Neural-network predictions for known or invented materials:

Calculations on the TiS$_2$/single-layer ZrSe$_2$ contact with ML-r²SCAN+rVV10 with HSE06 band edges (remark: this method failed a lab check) yield an electron barrier of 0.9 eV.
With ML-r²SCAN+rVV10 with HSE06 band edges, we obtain for monolayer SnS on W(100) (remark: this method failed a lab check) an electron barrier of 0.8 eV.
With ML-r²SCAN+rVV10 with HSE06 band edges, we obtain for monolayer PtSe2 on Au(111) (remark: this method failed a lab check) an electron barrier of 0.8 eV.
With ML-r²SCAN+rVV10 with HSE06 band edges, we obtain for monolayer BiOCl on ZrTe2 (remark: this method failed a lab check) an electron barrier of 0.3 eV.
Calculations on the NbC (100)/single-layer phosphorene contact with ML-r²SCAN+rVV10 with HSE06 band edges (remark: this method failed a lab check) yield an electron barrier of 0.2 eV.
Calculations on the VTe$_2$/single-layer HfSe$_2$ contact with ML-r²SCAN+rVV10 with HSE06 band edges (remark: this method failed a lab check) yield an electron barrier of 0.3 eV.
With ML-r²SCAN+rVV10 with HSE06 band edges, we obtain for monolayer MoS2 on Zn(0001) (remark: this method failed a lab check) an electron barrier of 0.4 eV.
With ML-r²SCAN+rVV10 with HSE06 band edges, we obtain for the ZrTe$_2$/single-layer phosphorene contact (remark: this method failed a lab check) an electron barrier of 1.1 eV.
With ML-r²SCAN+rVV10 with HSE06 band edges, we obtain for the ZrN (100)/single-layer PtTe$_2$ contact (remark: this method failed a lab check) an electron barrier of 0.6 eV.
With ML-r²SCAN+rVV10 with HSE06 band edges, we obtain for the ZrSiTe/single-layer ZrSe$_2$ contact (remark: this method failed a lab check) an electron barrier of 0.3 eV.
Calculations on the AuAl$_2$ (111)/single-layer Bi$_2$Se$_3$ contact with ML-r²SCAN+rVV10 with HSE06 band edges (remark: this method failed a lab check) yield an electron barrier of -0.9 eV.
Calculations on the Nb (100)/single-layer h-BN contact with ML-r²SCAN+rVV10 with HSE06 band edges (remark: this method failed a lab check) yield an electron barrier of 1.6 eV.
Calculations on monolayer arsenene on Tl(0001) with ML-r²SCAN+rVV10 with HSE06 band edges (remark: this method failed a lab check) yield an electron barrier of 0.5 eV.
With ML-r²SCAN+rVV10 with HSE06 band edges, we obtain for the Ta$_2$Se/single-layer MoS$_2$ contact (remark: this method failed a lab check) an electron barrier of 0.1 eV.
With ML-r²SCAN+rVV10 with HSE06 band edges, we obtain for the Zn (0001)/single-layer ZrNCl contact (remark: this method failed a lab check) an electron barrier of 0.2 eV.
Calculations on the NbSe$_2$/single-layer WSi$_2$N$_4$ contact with ML-r²SCAN+rVV10 with HSE06 band edges (remark: this method failed a lab check) yield an electron barrier of 2.4 eV.
Calculations on the 1T-TaSe$_2$/single-layer SnSe contact with ML-r²SCAN+rVV10 with HSE06 band edges (remark: this method failed a lab check) yield an electron barrier of 1.5 eV.
Calculations on the Pt (100)/single-layer arsenene contact with ML-r²SCAN+rVV10 with HSE06 band edges (remark: this method failed a lab check) yield an electron barrier of 0.9 eV.
With ML-r²SCAN+rVV10 with HSE06 band edges, we obtain for monolayer MoSi2N4 on Pt3Sn(111) (remark: this method failed a lab check) an electron barrier of 0.9 eV.
With ML-r²SCAN+rVV10 with HSE06 band edges, we obtain for the Hf (10-10)/single-layer WS$_2$ contact (remark: this method failed a lab check) an electron barrier of 0.8 eV.
Calculations on the Ti$_2$CCl$_2$/single-layer PdSe$_2$ contact with ML-r²SCAN+rVV10 with HSE06 band edges (remark: this method failed a lab check) yield an electron barrier of 1.0 eV.
With ML-r²SCAN+rVV10 with HSE06 band edges, we obtain for the Al (111)/single-layer α-In$_2$Se$_3$ (tetrahedral In down) contact (remark: this method failed a lab check) an electron barrier of 0.2 eV.
Calculations on monolayer ZrS2 on RuAl(110) with ML-r²SCAN+rVV10 with HSE06 band edges (remark: this method failed a lab check) yield an electron barrier of 0.6 eV.
Calculations on the TiN (100)/single-layer MoSSe (Se side down) contact with ML-r²SCAN+rVV10 with HSE06 band edges (remark: this method failed a lab check) yield an electron barrier of 0.3 eV.
Calculations on the NiSi$_2$ (110)/single-layer GaSe contact with ML-r²SCAN+rVV10 with HSE06 band edges (remark: this method failed a lab check) yield an electron barrier of 1.3 eV.
With ML-r²SCAN+rVV10 with HSE06 band edges, we obtain for the VSe$_2$/single-layer PtS$_2$ contact (remark: this method failed a lab check) an electron barrier of 0.9 eV.
With ML-r²SCAN+rVV10 with HSE06 band edges, we obtain for monolayer GaSe on AuIn2(111) (remark: this method failed a lab check) an electron barrier of 0.8 eV.
Calculations on monolayer MoSe2 on TaN(110) with ML-r²SCAN+rVV10 with HSE06 band edges (remark: this method failed a lab check) yield an electron barrier of 0.6 eV.
Calculations on the Mg (0001)/single-layer SnS contact with ML-r²SCAN+rVV10 with HSE06 band edges (remark: this method failed a lab check) yield an electron barrier of 0.7 eV.
With ML-r²SCAN+rVV10 with HSE06 band edges, we obtain for the RhTe$_2$/single-layer PdS$_2$ contact (remark: this method failed a lab check) an electron barrier of 1.0 eV.
With ML-r²SCAN+rVV10 with HSE06 band edges, we obtain for monolayer BiOI on Nb2CS2 (remark: this method failed a lab check) an electron barrier of 0.9 eV.
Calculations on the TaSe$_2$/single-layer ZrSe$_2$ contact with ML-r²SCAN+rVV10 with HSE06 band edges (remark: this method failed a lab check) yield an electron barrier of 0.6 eV.